Calculated results with some random noise added

Formula, System, Method, Remark, Eb (positive = bound) for (Al_Hf-Ta_Hf)•• from Al_Hf• + Ta_Hf• [eV]
ferroelectric orthorhombic HfO₂, aluminum substitutional on hafnium adjacent to a tantalum substitutional on hafnium, approximate HSE06, the host may rearrange around Al_Hf(+1), 0.32